Compound & Method & Interface energy per unit area [J m⁻²] \\
\hline
Cu₂Sb/4H-SiC(0001) stack & ML-DFT (r2SCAN) & 1.66 \\
Co₃B/Si(001) stack, with segregated H & ML-DFT (r2SCAN) & 0.90 \\
CrB/BeTe(001) stack & ML-DFT (r2SCAN) & 2.54 \\
ScGa/4H-SiC(0001̄) stack & ML-DFT (r2SCAN) & 1.38 \\
PtGe₂/6H-SiC(0001̄) stack & ML-DFT (r2SCAN) & 1.34 \\
Zr₃Co/In₂AsP(001) stack & ML-DFT (r2SCAN) & -1.08 \\
PdGa5 on GaAs(001) & ML-DFT (r2SCAN) & 0.57 \\
ScPd₃/AlP(110) stack & ML-DFT (r2SCAN) & 0.50 \\
LaGa₂/Si(110) stack, with segregated Pd & ML-DFT (r2SCAN) & 0.22 \\
Ti₂Cu₃/Ge(001) stack & ML-DFT (r2SCAN) & -0.27 \\
Pt₂Si/In₂AsP(110) stack & ML-DFT (r2SCAN) & 0.74 \\
PdCu/CdS(0001̄) stack & ML-DFT (r2SCAN) & 0.67 \\